Machine-learning estimates, not calculations

{"formula": "P63/mmc NiAs(10-11) on R3m InSe(0001)", "xc": "estimated r2SCAN+rVV10", "remark": "this method failed a lab check: work of separation", "work of separation [J/m²]": 0.7}
{"formula": "tetragonal Mo₂N(001)/yellow TlI(001)", "xc": "estimated r2SCAN+rVV10", "remark": "this method failed a lab check: work of separation", "work of separation [J/m²]": 1}
{"formula": "orthorhombic Nb₂B₃(010)/cubic Si(111)", "xc": "estimated r2SCAN+rVV10", "remark": "this method failed a lab check: work of separation", "work of separation [J/m²]": 3.6}
{"formula": "P63/mmc Ta3AlC2(0001) on R3m MoS2(0001)", "xc": "estimated r2SCAN+rVV10", "remark": "this method failed a lab check: work of separation", "work of separation [J/m²]": 2.1}